This document contains no calculations or measurements, only machine-learned estimates of what each named method would give. Some random noise has been added.

In the ML-estimated r2SCAN+rVV10 description of the CoAl(110)/MgO(001) interface after the addition of N impurities at 7.6e14 cm⁻² (remark: this method failed a lab check: a work of adhesion's change between two substrates), the relaxed film-substrate work of separation is about 1.4 J/m^2.
For a system consisting of the Ni(001)/rutile-type TiO2(110) interface after the addition of 14.4 atoms of C per square nanometre (remark: not checked against measurements), the ML-estimated r²SCAN relaxed separation work (lower of the values for leaving the impurity on the film or on the substrate) is about 0.67 J/m^2.
In ML-estimated r2SCAN+rVV10, the relaxed separation work associated with the Sn(100)/ZrN(001) interface after the addition of 0.83 ML of F (remark: this method has passed no lab check, and failed one on pairs that react) is about 0.5 J/m^2.
Density functional theory with ML-estimated r2SCAN+rVV10 puts the relaxed separation energy per unit area for the Zn(0001)/C49-type TiSi2(001) boundary decorated with H at an areal density of 12.7 nm^-2 (remark: this method has passed no lab check, and failed one on pairs that react) at 0.6 J/m^2.
In ML-estimated r²SCAN, the relaxed adhesion energy (work per area to split the interface, minimized over which surface keeps the impurity) associated with an overlayer of CuZn(110) on Zr-terminated Zr2SnC(0001) with 7.1 atoms of Mg per square nanometre at the buried interface (remark: not checked against measurements) is about 2.11 J/m^2.
Using ML-estimated r²SCAN, we find that the interfacial work of separation (both surfaces relaxed, impurity retained by the one that binds it more strongly) for Bi(0001) deposited over 7.8 atoms/nm² of B on MgB-terminated MgB2(10-14) (remark: not checked against measurements) is 0.1 J/m^2.
For reference, the ML-estimated r2SCAN+rVV10 relaxed work of separation (cost per unit area of detaching the film, with the impurity on the more favourable face) for a layer of Al(001) on a substrate of MoSi2(001) with 1/2 ML of B sandwiched between them (remark: this method has passed no lab check, and failed one on pairs that react) is 2.7 J/m^2.
System: the Co(0001)/Sn-terminated SrSnO3(010) junction incorporating Ti at 10.2 atoms per nm² (remark: this method failed a lab check: a work of adhesion's change between two substrates); functional: ML-estimated r2SCAN+rVV10; film-substrate work of separation (including relaxation, with the impurity remaining on the surface where it is more stable): 3.20 J/m^2.
Entry for SrF2(111) covered first with 5.6e14 H atoms per square centimetre and then with Na(110) (remark: not checked against measurements): ML-estimated r²SCAN work of separation (relaxed separated slabs minus the joined interface, per unit area, with the impurity on its preferred side) = 0.4 J/m^2.
For Ta-terminated Ta2AlC(0001) covered first with 1.1e15 atoms/cm² of Cl and then with Pb(111) (remark: not checked against measurements), ML-estimated r²SCAN gives the separation energy per unit area (after relaxation, impurity kept on the side that minimizes the energy) as 0.2 J/m^2.
Next is the interface between Pd(111) and corundum-type In2O3(11-20) containing 6.5e14 F atoms per square centimetre (remark: this method failed a lab check: a work of adhesion's change between two substrates), where ML-estimated r2SCAN+rVV10 puts the interfacial work of separation at 1.80 J/m^2.
Within ML-estimated r²SCAN, the relaxed work of separation for the interface between Au(001) and Nb2C(01-12) containing 4.3 Mn atoms per square nanometre (remark: not checked against measurements) comes to about 3.1 J/m^2.
